Estimates, from a fitted model

Columns: ML-estimated band gap [eV]; ML-estimated enthalpy of formation ΔH_f [eV/atom]; ML-estimated thermal conductivity k [W/m·K]; ML-estimated incompressibility [GPa]
Ga₀.₉Zn₀.₃Sb₀.₇O₀.₁ is 0.60 -0.30 2.8 56
CdSb₂Te is 0.32 -0.18 1.2 37.7
CoFePS₅ is 1.58 -0.51 2.7 44.8
KBe₂AuO₃F₂ is 3.01 -2.2 3.1 46.2
Sr₂Cr₀.₉₉Sc₀.₀₁ReO₆ is 0.16 -2.6 3.8 175
Sn₀.₀₂Pb₀.₉₈Se is 0.18 -0.50 1.6 52
SrSnTe₄Hg is 0.98 -0.67 0.45 25.2
Na₃Sm(AsS₄)₂ is 2.24 -1.0 1.0 24.8
Al₀.₉₉Ga₀.₀₁As is 2.23 -0.59 48 74
Cu1.63Ag0.37ZnSnSe4 is 0.99 -0.48 1.9 59
Sr₂Co₀.₆₃Zn₀.₃₇TeO₆ is 3.17 -2.3 2.0 136
CsHoTeSe is 2.55 -1.8 1.3 34.6
K₃HoSi₂S₇ is 3.43 -1.5 0.9 25.5
Cr₁₃O₃₄ is 1.14 -1.7 4.0 23.7
SOBr₀.₆₄I₀.₃₆ is 2.46 -0.58 1.5 11.8
GeP₂S₁₆C₆Cl₂ is 2.65 -0.07 1.8 11.2
Cd₀.₆₈Zn₀.₃₂O is 2.66 -1.5 6.5 135
Nb₃Cl₆S₂ is 1.13 -1.5 2.5 33.7
SnP2O2.95Se0.05Br8 is 2.86 -1.1 0.69 10.6
As₀.₁Hg₀.₉H₂ is 3.10 0.20 1.4 18.8
Ge₀.₉₄Si₀.₀₆I₄ is 2.26 -0.29 0.56 9.5
CoAgS₁.₉₂O₀.₀₈ is 0.98 -0.38 2.7 84
CoCu₀.₉₅Tl₀.₀₅Se₂ is 0.27 -0.33 3.4 77
CsPb0.4Sn0.6I3 is 1.31 -1.1 0.30 14.6
Mg₉InAs₆P is 1.66 -0.70 2.2 54
Gd4O7 is 5.33 -3.7 4.1 140
GeSe0.98Sn0.02 is 1.14 -0.28 1.5 35.0
YI2.94Br0.06O9 is 4.25 -1.0 1.3 43.5
CuW0.9S0.1O4 is 2.39 -1.7 3.3 124
DyFe₀.₂₄Cr₀.₇₆O₃ is 2.21 -3.1 3.2 193
Rb₃Bi₂Cl₉ is 3.02 -1.6 0.37 15.3
Na₈Sm₄SiS₁₂ is 3.03 -1.8 1.1 41.0